Machine-learning estimates, not calculations

{"formula": "TaSi2(10-11) on Cu(110)", "xc": "ML-predicted r2SCAN+rVV10", "work of separation (WoS) [J/m^2]": 3.32}
{"formula": "Co2MnGa(100) on Pt3Ge(101)", "xc": "ML-predicted r2SCAN+rVV10", "work of separation (WoS) [J/m^2]": 4.16}
{"formula": "MnBi(10-10) on Li(110)", "xc": "ML-predicted r2SCAN+rVV10", "work of separation (WoS) [J/m^2]": 1.52}
{"formula": "Mo(110) on LaGaO3(100)", "xc": "ML-predicted r2SCAN+rVV10", "remark": "this method failed a lab check: work of separation", "work of separation (WoS) [J/m^2]": 2.47}
{"formula": "TaB2(10-11) on LaMg3(110)", "xc": "ML-predicted r2SCAN+rVV10", "work of separation (WoS) [J/m^2]": 2.57}
{"formula": "SrBiO3(10-1) on tetragonal GeO2(110)", "xc": "ML-predicted r2SCAN+rVV10", "work of separation (WoS) [J/m^2]": 2.02}
{"formula": "Y(0001)/CoSi2(110) stack", "xc": "ML-predicted r2SCAN+rVV10", "remark": "this method has passed no lab check, and failed one on pairs that react", "interfacial cleavage energy [J/m^2]": 3.32}
{"formula": "F-43m YNiSb(110) on P-4m2 CdZnTe2(100) [zincblende (110)]", "xc": "ML-predicted r2SCAN+rVV10", "work of separation (WoS) [J/m^2]": 1.57}
{"formula": "Co2B(110) on Ni3Se2(10-11)", "xc": "ML-predicted r2SCAN+rVV10", "work of separation (WoS) [J/m^2]": 2.56}
{"formula": "Pd(001)/AlN(10−10) stack", "xc": "ML-predicted r2SCAN+rVV10", "remark": "this method failed its lab check", "interfacial cleavage energy [J/m^2]": 2.84}
{"formula": "tetragonal GeO2(100) on BaZnF4(010)", "xc": "ML-predicted r2SCAN+rVV10", "work of separation (WoS) [J/m^2]": 0.83}
{"formula": "P4/mbm YB4(001) on Cmcm Nb2B3(010)", "xc": "ML-predicted r2SCAN+rVV10", "work of separation (WoS) [J/m^2]": 4.72}
{"formula": "Sr2Ru3O10(100) on IrSi(101)", "xc": "ML-predicted r2SCAN+rVV10", "work of separation (WoS) [J/m^2]": 1.3}
{"formula": "CrO2(100) on NdZn(110)", "xc": "ML-predicted r2SCAN+rVV10", "work of separation (WoS) [J/m^2]": 3.21}
{"formula": "Fd-3m MgSc2S4(110) on Pnma GaO2H(100)", "xc": "ML-predicted r2SCAN+rVV10", "work of separation (WoS) [J/m^2]": 0.69}
{"formula": "Nb5Se4(110) on Zr3GeO8(001)", "xc": "ML-predicted r2SCAN+rVV10", "remark": "this method failed a lab check: work of separation", "work of separation (WoS) [J/m^2]": 1.14}
{"formula": "Hf3Te2(001) on NdCd(110)", "xc": "ML-predicted r2SCAN+rVV10", "work of separation (WoS) [J/m^2]": 1.01}
{"formula": "MgAu(100) on MgBr2(0001)", "xc": "ML-predicted r2SCAN+rVV10", "remark": "this method failed a lab check: work of separation", "work of separation (WoS) [J/m^2]": 0.28}
{"formula": "Pnma Ir2Si(010) on Pnma CoB(210)", "xc": "ML-predicted r2SCAN+rVV10", "work of separation (WoS) [J/m^2]": 4.1}
{"formula": "Na(110) on Nb(111)", "xc": "ML-predicted r2SCAN+rVV10", "work of separation (WoS) [J/m^2]": 1.28}
{"formula": "LuMg(100) on Cs2Se3(010)", "xc": "ML-predicted r2SCAN+rVV10", "remark": "this method failed a lab check: work of separation", "work of separation (WoS) [J/m^2]": 2.36}
{"formula": "Mo2N(001) on BaSnO3(110)", "xc": "ML-predicted r2SCAN+rVV10", "remark": "this method failed a lab check: work of separation", "work of separation (WoS) [J/m^2]": 2.48}
{"formula": "C2/m Ni3Sn4(100) on Fm-3m PaAs(100)", "xc": "ML-predicted r2SCAN+rVV10", "work of separation (WoS) [J/m^2]": 2.47}
{"formula": "Nb(111) on Pt2Si3(0001)", "xc": "ML-predicted r2SCAN+rVV10", "work of separation (WoS) [J/m^2]": 4.4}
{"formula": "Rh(111) on SrSn(010)", "xc": "ML-predicted r2SCAN+rVV10", "work of separation (WoS) [J/m^2]": 2.18}
{"formula": "HfTe2(0001) on Ag(111)", "xc": "ML-predicted r2SCAN+rVV10", "work of separation (WoS) [J/m^2]": 0.85}
{"formula": "ThSe(100) on LaSe(100)", "xc": "ML-predicted r2SCAN+rVV10", "work of separation (WoS) [J/m^2]": 1.46}
{"formula": "Pm-3m MgAg(111) on Fm-3m NaBr(110)", "xc": "ML-predicted r2SCAN+rVV10", "remark": "this method failed a lab check: work of separation", "work of separation (WoS) [J/m^2]": 0.45}
{"formula": "LaRh2(111) on CrB4(001)", "xc": "ML-predicted r2SCAN+rVV10", "work of separation (WoS) [J/m^2]": 3.2}
{"formula": "tetragonal ZrO2(001) on Bi2Se3(0001)", "xc": "ML-predicted r2SCAN+rVV10", "work of separation (WoS) [J/m^2]": 0.27}
{"formula": "LaGa2(0001) on B13C2(0001)", "xc": "ML-predicted r2SCAN+rVV10", "work of separation (WoS) [J/m^2]": 3.07}
{"formula": "P4/nmm PrOI(001) on Fd-3m Ge(111)", "xc": "ML-predicted r2SCAN+rVV10", "work of separation (WoS) [J/m^2]": 0.24}